Surrogate-model predictions

crystal & system & theory & result \\
\hline
3C-CSi & cobalt–vacancy complex (Co$_{\mathrm{i}}$–v$_{\mathrm{C}}$) & estimated HSE & binding energy (positive if they attract) (between neutral defects) 2.05 eV \\
rhombohedral AlLaO$_{3}$ & lithium–phosphorus complex (Li$_{\mathrm{i}}$–P$_{\mathrm{La}}$) & estimated HSE & binding energy (positive if they attract) (between neutral defects) 1.94 eV \\
sphalerite-type CdTe & phosphorus–hafnium complex (P$_{\mathrm{Cd}}$–Hf$_{\mathrm{Cd}}$) & ML-HSE & binding energy (positive if they attract) (Hf_Cd(+2) + P_Cd(+1) → Hf_Cd–P_Cd(+3)) -0.27 eV \\
zircon-type O$_{4}$SiZr & lithium–hafnium complex (Li$_{\mathrm{i}}$–Hf$_{\mathrm{Si}}$) & ML-estimated HSE & binding energy (positive if they attract) (Hf_Si(0) + Li_i(+1) → Hf_Si–Li_i(+1)) 0.14 eV \\